Cs2MgF4 (I4/mmm, no. 139) by ML-r²SCAN + SOC → Eg (r2SCAN+SOC) 7.17 eV
CuSr3O4 (C2/m, no. 12) by ML-r²SCAN+U → Young's modulus of elasticity 135 GPa
Na3Sc(CoSe3)2 (P-3m1, no. 164) by ML-DFT (r2SCAN) → effective mass of holes in the a–b plane 1.11 m_e
RuP2 (P-3m1) by ML-DFT (r2SCAN) → ωp,min 2.76 eV